Surrogate-model predictions

At the surrogate r2SCAN+rVV10 level, a film of tetragonal TiAl(110) on cubic CsCl(100) (remark: this method failed a lab check: work of separation) shows an ideal work of separation of 0.59 J m-2.